Surrogate-model predictions

W2B (001)/YMg (110) interface
functional: estimated r²SCAN+rVV10
work of separation: 3.39 J/m²

P63/mmc Hf2S(10-12) on Fm-3m HgPo(110)
functional: estimated r²SCAN+rVV10
work of separation: 2.67 J/m²

P4/mbm Mo3B2(100) on I-4m2 KGa3(112)
functional: estimated r²SCAN+rVV10
remark: this method failed a lab check: work of separation
work of separation: 2.72 J/m²

CdSnAs2 (101)/MgF2 (110) interface
functional: estimated r²SCAN+rVV10
work of separation: 0.39 J/m²

P-6m2 MoP(10-11) on Cmcm LaRh(010)
functional: estimated r²SCAN+rVV10
work of separation: 2.53 J/m²

Cu3Al (100)/CuBr (110) interface
functional: estimated r²SCAN+rVV10
remark: this method failed a lab check: work of separation
work of separation: 0.88 J/m²

In2Si2O7 (010)/SrO2 (001) interface
functional: estimated r²SCAN+rVV10
work of separation: 0.84 J/m²

P63/mmc C(0001) on P63/mmc Ta3AlC2(0001)
functional: estimated r²SCAN+rVV10
work of separation: 0.87 J/m²

CaSO4 (010)/Bi12SiO20 (100) interface
functional: estimated r²SCAN+rVV10
work of separation: 0.51 J/m²

AgBr (100)/Ca3PN (100) interface
functional: estimated r²SCAN+rVV10
work of separation: 1.49 J/m²

Ni3C (01-12)/Mg4Ta2O9 (0001) interface
functional: estimated r²SCAN+rVV10
remark: this method failed a lab check: work of separation
work of separation: 1.88 J/m²

Be (0001)/Ti (10-10) interface
functional: estimated r²SCAN+rVV10
work of separation: 3.86 J/m²

hexagonal NbN (10-10)/CdAs2 (100) interface
functional: estimated r²SCAN+rVV10
remark: this method failed a lab check: work of separation
work of separation: 0.68 J/m²

Pt (111)/SrF2 (111) interface
functional: estimated r²SCAN+rVV10
remark: this method failed a lab check: work of separation
work of separation: 0.63 J/m²

Fddd TiGe2(010) on Fm-3m Ni(111)
functional: estimated r²SCAN+rVV10
work of separation: 3.24 J/m²

NbAs (001)/Pt2Si (101) interface
functional: estimated r²SCAN+rVV10
work of separation: 4.13 J/m²